Surrogate-model predictions (not calculations):

* Ca3LiO7SSc3 (space group P1), at a temperature of 300 K: ML-r2SCAN percentage of lattice thermal conductivity from wave-like tunnelling 25.5
* Mg6MnSe8 (space group Fm-3m), at 300 K: ML-r2SCAN percentage of lattice thermal conductivity from wave-like tunnelling 8.4
* SSe2Y2 (space group Ibam), at a temperature of 300 K: ML-r²SCAN+rVV10 percentage of lattice thermal conductivity from wave-like tunnelling 9.2
* Al2MgSe4 spinel, at a temperature of 300 K: ML-r2SCAN percentage of lattice thermal conductivity from wave-like tunnelling 5.6